Estimates for ideal, clean interfaces

With estimated r2SCAN+rVV10, we obtain for I4/mmm NbPd3(112) on P-3m1 SnS2(0001) (remark: this method failed a lab check: work of separation) an interface separation energy of 1.78 J/m2. With estimated r2SCAN+rVV10, we obtain for a TlI(010)/NaRhO2(0001) junction an interface separation energy of 0.68 J/m2. Calculations on P63/mmc PdTe(10-11) on R-3m Ti8C5(01-12) with estimated r2SCAN+rVV10 yield an interface separation energy of 2.42 J/m2. Calculations on P6/mmm ZrB2(0001) on Pm-3m SrMg(111) with estimated r2SCAN+rVV10 yield an interface separation energy of 2.93 J/m2. With estimated r2SCAN+rVV10, we obtain for a NbTe4(111)/Hf2N2S(0001) junction (remark: this method failed a lab check: work of separation) an interface separation energy of 0.49 J/m2. With estimated r2SCAN+rVV10, we obtain for a FeNi(001)/Zn(0001) junction an interface separation energy of 2.93 J/m2. With estimated r2SCAN+rVV10, we obtain for a CoGe2(111)/Ag(110) junction an interface separation energy of 1.75 J/m2. Calculations on a RbLaO2(0001)/NiF2(110) junction with estimated r2SCAN+rVV10 yield an interface separation energy of 0.32 J/m2. Calculations on a hexagonal Co(10-10)/Ta2AlC(0001) junction with estimated r2SCAN+rVV10 yield an interface separation energy of 4.99 J/m2. Calculations on F-43m GaAs(100) on Fd-3m MgAl2O4(100) with estimated r2SCAN+rVV10 yield an interface separation energy of 2.21 J/m2. Calculations on the La(111)/ilmenite-type ZnTiO3(0001) interface with estimated r2SCAN+rVV10 (remark: this method failed a lab check: a work of adhesion's change between two substrates) yield a work of interfacial separation per unit area of 2.21 J/m2. With estimated r2SCAN+rVV10, we obtain for Fd-3m LaRh2(111) on P212121 KAs(001) (remark: this method failed a lab check: work of separation) an interface separation energy of 1.15 J/m2.